Estimates for ideal, clean interfaces

{"compound": "rutile-type RuO2(110)/monoclinic ZrS3(001) junction", "method": "ML-estimated r2SCAN+rVV10", "remark": "this method failed a lab check: work of separation", "work of interfacial separation [J m⁻²]": 0.31}
{"compound": "Pm-3m YB6(110) on C2/m TaAs2(20-1)", "method": "ML-estimated r2SCAN+rVV10", "work of interfacial separation [J m⁻²]": 1.89}
{"compound": "Fm-3m Au(110) on R-3m PtTe(0001)", "method": "ML-estimated r2SCAN+rVV10", "work of interfacial separation [J m⁻²]": 1.28}
{"compound": "fcc Cu(111)/tetragonal Li2CN2(101) junction", "method": "ML-estimated r2SCAN+rVV10", "remark": "this method failed a lab check: work of separation", "work of interfacial separation [J m⁻²]": 0.56}
{"compound": "Pm-3m LaSn3(111) on P-3m1 Co2AlSi2(0001)", "method": "ML-estimated r2SCAN+rVV10", "work of interfacial separation [J m⁻²]": 1.9}
{"compound": "rhombohedral perovskite LaCuO3(01-12)/cubic ZrIr3(100) junction", "method": "ML-estimated r2SCAN+rVV10", "work of interfacial separation [J m⁻²]": 5.99}
{"compound": "cubic V3Si(110)/hexagonal Ta2AlC(0001) junction", "method": "ML-estimated r2SCAN+rVV10", "work of interfacial separation [J m⁻²]": 4.9}
{"compound": "cubic MgAg(100)/tetragonal WB(001) junction", "method": "ML-estimated r2SCAN+rVV10", "work of interfacial separation [J m⁻²]": 2.5}
{"compound": "P63/mmc Ta4AlC3(0001) on I4/mmm NbPd3(001)", "method": "ML-estimated r2SCAN+rVV10", "work of interfacial separation [J m⁻²]": 5.24}
{"compound": "Rh(001) on TiO2(100) (rutile structure)", "method": "ML-estimated r2SCAN+rVV10", "remark": "this method failed a lab check: a work of adhesion's change between two substrates", "work of separation (WoS) [J m⁻²]": 1.26}
{"compound": "cubic Fe(110)/cubic BaSnO3(110) junction", "method": "ML-estimated r2SCAN+rVV10", "remark": "this method failed a lab check: work of separation", "work of interfacial separation [J m⁻²]": 2.63}
{"compound": "cubic YSe(100)/cubic TaC(100) junction", "method": "ML-estimated r2SCAN+rVV10", "work of interfacial separation [J m⁻²]": 1.29}
{"compound": "body-centered cubic Na(110)/orthorhombic Sr2SnS4(100) junction", "method": "ML-estimated r2SCAN+rVV10", "remark": "this method failed a lab check: work of separation", "work of interfacial separation [J m⁻²]": 0.92}
{"compound": "face-centered cubic Pt(110)/B32 LiGa(111) junction", "method": "ML-estimated r2SCAN+rVV10", "work of interfacial separation [J m⁻²]": 3.85}
{"compound": "orthorhombic SrSn(111)/tetragonal ZnCN2(110) junction", "method": "ML-estimated r2SCAN+rVV10", "remark": "this method failed a lab check: work of separation", "work of interfacial separation [J m⁻²]": 0.74}
{"compound": "Fm-3m InTe(110) on P6/mmm AlB2(10-12)", "method": "ML-estimated r2SCAN+rVV10", "work of interfacial separation [J m⁻²]": 1.08}
{"compound": "Cmcm NbB(010) on Ia-3 Lu2O3(100)", "method": "ML-estimated r2SCAN+rVV10", "remark": "this method failed a lab check: work of separation", "work of interfacial separation [J m⁻²]": 1.65}
{"compound": "rhombohedral Pd20Te7(01-12)/monoclinic AlNbO4(001) junction", "method": "ML-estimated r2SCAN+rVV10", "remark": "this method failed a lab check: work of separation", "work of interfacial separation [J m⁻²]": 0.59}
{"compound": "orthorhombic Ni3B(010)/hexagonal Ti(10-11) junction", "method": "ML-estimated r2SCAN+rVV10", "work of interfacial separation [J m⁻²]": 5.6}
{"compound": "I41/a CaWO4(112) on P42/mnm NiF2(100)", "method": "ML-estimated r2SCAN+rVV10", "work of interfacial separation [J m⁻²]": 0.8}
{"compound": "Al(111) on SrVO3(110) (cubic perovskite structure)", "method": "ML-estimated r2SCAN+rVV10", "remark": "this method has passed no lab check, and failed one on pairs that react", "work of separation (WoS) [J m⁻²]": 1.27}
{"compound": "tetragonal TmOI(001)/cubic ZnGa2O4(100) junction", "method": "ML-estimated r2SCAN+rVV10", "work of interfacial separation [J m⁻²]": 0.32}
{"compound": "I-4 ZnGa2Te4(100) on P4/nmm ThOTe(001)", "method": "ML-estimated r2SCAN+rVV10", "work of interfacial separation [J m⁻²]": 0.21}
{"compound": "Pm-3m ZrRu(110) on P63mc CdS(11-20)", "method": "ML-estimated r2SCAN+rVV10", "remark": "this method failed a lab check: work of separation", "work of interfacial separation [J m⁻²]": 2.28}